Learned estimates of DFT results.

Calculations on the Al–V antisite pair in Al13V3 (space group R3c) (charge: 0) with ML-DFT-r2SCAN yield a ΔE for site exchange of a nearby atom pair of 1.0 eV.

Calculations on the Au–Ag antisite pair in SnAuAg (space group I4/mmm) (charge: 0) with ML-DFT-r2SCAN yield a ΔE for site exchange of a nearby atom pair of 0.3 eV.